Estimated by a model fitted to DFT

Formula  Functional  Work of separation W_sep [J/m²]
YCuO2(11-22) with a NaBr(100) overlayer  ML-predicted r2SCAN+rVV10  0.56
PrHg(111) with an As(0001) overlayer  ML-predicted r2SCAN+rVV10  1.84